| Compound | Space group | Method | Mass density [g/cm^3] |
|---|---|---|---|
| BaIn$_{3}$Sn$_{2}$ | P321, No. 150 | ML-DFT (r2SCAN) | 6.26 |
| Fr$_{2}$Sb$_{2}$Te$_{3}$S$_{3}$ | P2$_{1}$/m, No. 11 | ML-r²SCAN+rVV10 | 5.29 |